ML estimates (not calculations).

Within ML-r2SCAN, Sr3Ca3Ga4N8 [P21/c] is found to have an A^U of 0.280. Within ML-r2SCAN, Ti$_6$Nb$_{10}$Ge$_3$N$_{17}$ [No. 71] is found to have an A^U of 0.58. GaGe$_2$Sb [No. 122] was studied in ML-r²SCAN+rVV10, where its A^U equals 0.34. MnLa$_2$TiO$_6$ [No. 146] was studied in ML-r²SCAN+U, where its A^U equals 0.54. Y$_7$Mn$_2$Sn$_3$N$_6$ [No. 139] was studied in ML-r2SCAN, where its A^U equals 0.171. Within ML-r2SCAN, In$_3$C$_2$ [No. 51] is found to have an A^U of 3.5. Pd$_5$ZnS [No. 123] was studied in ML-r2SCAN, where its A^U equals 0.54. Within ML-r2SCAN, La$_8$In$_{24}$Ga$_2$Cu$_7$Pt$_5$ [No. 75] is found to have an A^U of 0.143. LuNi$_2$GeP [No. 107] was studied in ML-r2SCAN, where its A^U equals 0.224. Within ML-r²SCAN+rVV10, C₃H₃AgN₂O₃Pb [P2₁/c, monoclinic] is found to have an A^U of 2.13. Mn$_2$CrSbO$_6$ [No. 14] was studied in ML-r2SCAN, where its A^U equals 0.076. Within ML-r2SCAN, ZrMn$_6$Cu$_6$ [No. 191] is found to have an A^U of 0.113.